Neural-network predictions for possibly hypothetical materials (not first-principles results)

ML-DFT-HSE06 predicts that Pb incorporated on the Bi sublattice (Pb_Bi) in BiFO3S (space group P21/m) (remark: further charges may be stable) has a transition level above valence band (0/-1) of 0.9 eV.
ML-r2SCAN with HSE06 band edges gives Br on O's site in Y2O2Te (space group I4/mmm) (remark: further charges may be stable) a transition level above valence band (0/-1) of 1.9 eV.
ML-DD-RSH-CAM predicts that Ba incorporated on the Pa sublattice (Ba_Pa) in lanthanum protactinium telluride (LaPaTe4) (space group R-3m) (remark: further charges may be stable) has a transition level above valence band (0/-1) of 0.0 eV.
ML-DFT-HSE06 gives C incorporated on the As sublattice (C_As) in strontium zinc arsenide (Sr2Zn2As3) (space group C2/m) (remark: further charges may be stable) a transition level above valence band (0/-1) of 0.0 eV.
ML-DFT-HSE06 gives antisite Te on the Zr sublattice (Te_Zr) in O12TeV2Zr2 (space group Pbcn) (remark: further charges may be stable) a transition level above valence band (0/-1) of 3.6 eV.
ML-r2SCAN with HSE06 band edges predicts that an O interstitial (O_i) in BaO3Si (space group P-1) (remark: further charges may be stable) has a transition level above valence band (0/-1) of 2.6 eV.
ML-r2SCAN with HSE06 band edges predicts that Ni incorporated on the vanadium sublattice (Ni_V) in calcium vanadium oxide (Ca2V2O7) (space group C2/m) (remark: further charges may be stable) has a transition level above valence band (0/-1) of 2.0 eV.
ML-r2SCAN with HSE06 band edges predicts that Li vacancy in Li2Ti4O9 (space group C2/m) (remark: further charges may be stable) has a transition level above valence band (0/-1) of 1.2 eV.